Estimates, from a fitted model

Columns: ML-estimated band gap energy [eV]; ML-estimated highest optical phonon frequency [cm^-1]; ML-estimated bulk modulus [GPa]
Li4Si19Mn4, 0.72 490 110
RbBiO3, 2.26 600 50
Cu2MnSn0.52Si0.48S4, 1.99 498 77
CoAlCl4, 3.35 487 16.3
Ca0.58Pr1.42CoO4, 1.52 679 140
CuLaGeS4, 2.54 408 51
Ag3SO4F (space group Pnma, No. 62), 3.32 1063 59
Tl0.92Cu0.08H2C3S, 2.05 3225 14.7
NiCl1.9F0.1, 3.50 396 27.6
K2Sn(YS3)2, 2.49 374 31.9
Na2BaSe2, 3.17 179 30.1
Cs2Al2SiS6 (space group Fdd2), 4.17 634 17.7
Yb3RhS6 (space group Cmc21), 1.17 342 87
Cd3AsSe4I, 2.14 260 29.4
ZnGeP0.62As1.38, 1.49 364 74
Ru0.6Nb0.4O2, 0.69 785 244
SbSeCu, 0.69 232 58
ScTaO4, 5.13 848 195
K3MnC6N5.85S0.15 (space group P2_1/c, No. 14), 2.97 2111 20.8
BrFeO2Sb, 2.16 648 36.0
Sr2PdSi2S7, 2.37 619 42.4
Ag2Ga2SiO6 (space group Fdd2, No. 43), 3.20 1013 97
In1.3Ga0.7CuS3.5, 1.77 384 62
TaCu3Te3Se, 1.60 256 38.1